Estimates, from a fitted model

It is known that CaZn6 has an ML-estimated work function φ of 4.10 eV.